Approximate values from a learned model for known or invented materials

* Im-3m V(110) on F-43m ZnS(111)B, fit 2: ML-r²SCAN+rVV10 closest atomic contact across the interface 2.34 angstrom
* P6_3/mmc NiAs (10-10)/Pm-3m Ti3AlN (111) stack: ML-r²SCAN+rVV10 closest atomic contact across the interface 2.43 angstrom
* P6_3/mmc Co (10-11)/Fm-3m Cs2PbCl6 (100) stack: ML-r²SCAN+rVV10 closest atomic contact across the interface 2.24 angstrom
* Pnma LaYO3 (100)/P-6m2 TaN (10-10) stack, coincidence cell 2: ML-r²SCAN+rVV10 closest atomic contact across the interface 1.92 angstrom
* Pbcn Mo2C (010)/Fd-3m YIr2 (111) stack: ML-r²SCAN+rVV10 closest atomic contact across the interface 2.09 angstrom
* Pmc2_1 InGaN2 (010) [wurtzite (10-10)]/P4_2/nmc HfO2 (101) stack, coincidence cell 2: ML-r²SCAN+rVV10 closest atomic contact across the interface 2.04 angstrom
* Pm-3m SrTl(110) on F-43m CdTe(110): ML-r²SCAN+rVV10 closest atomic contact across the interface 2.99 angstrom
* Pnma SrV2O6 (100)/Pbcn CaNb2O6 (100) stack: ML-r²SCAN+rVV10 closest atomic contact across the interface 2.44 angstrom
* Pm-3m YB6 (111)/I4_1/amd Sn (100) stack: ML-r²SCAN+rVV10 closest atomic contact across the interface 2.47 angstrom
* P6_3/mcm Zr5Al3C (10-10)/Pnma Ca2Ge (001) stack: ML-r²SCAN+rVV10 closest atomic contact across the interface 2.58 angstrom
* Fm-3m K2Pt (110)/R-3m RbErO2 (10-14) stack: ML-r²SCAN+rVV10 closest atomic contact across the interface 2.71 angstrom
* P4/mcc NbTe4 (100)/Fddd Sc2Se3 (111) stack: ML-r²SCAN+rVV10 closest atomic contact across the interface 2.98 angstrom
* P-42_1m BaSe3 (100)/R-3m RbNdS2 (0001) stack: ML-r²SCAN+rVV10 closest atomic contact across the interface 3.17 angstrom
* R-3m LiPb (10-11)/Fm-3m PbSe (100) stack: ML-r²SCAN+rVV10 closest atomic contact across the interface 2.57 angstrom
* P-62m Pd2Si (10-10)/F-43m BeTe (100) stack: ML-r²SCAN+rVV10 closest atomic contact across the interface 2.23 angstrom
* I4/mmm In(101) on I4/mcm Ba3SiO5(112): ML-r²SCAN+rVV10 closest atomic contact across the interface 2.24 angstrom
* Fdd2 PtF4 (010)/I-42d CuAlTe2 (103) stack: ML-r²SCAN+rVV10 closest atomic contact across the interface 1.73 angstrom
* Fm-3m TmN (100)/Fd-3m Si (100) stack: ML-r²SCAN+rVV10 closest atomic contact across the interface 1.80 angstrom
* P63/mmc La(0001) on Pm-3m PbTiO3(100): ML-r²SCAN+rVV10 closest atomic contact across the interface 2.44 angstrom
* P-3m1 Ti2O (0001)/Fm-3m YP (100) stack: ML-r²SCAN+rVV10 closest atomic contact across the interface 2.48 angstrom
* P6_3/m Nb3Te4 (10-10)/P4/mmm CoPt (100) stack: ML-r²SCAN+rVV10 closest atomic contact across the interface 2.53 angstrom
* P4/mmm K2PtCl4 (100)/Pnma MgB4 (100) stack: ML-r²SCAN+rVV10 closest atomic contact across the interface 2.43 angstrom
* Fm-3m CoSi2 (110)/Pnma SrGd2O4 (001) stack: ML-r²SCAN+rVV10 closest atomic contact across the interface 1.71 angstrom
* Pmn2_1 AgCd2GaS4 (100)/C2/m Ga2S3 (100) stack: ML-r²SCAN+rVV10 closest atomic contact across the interface 2.62 angstrom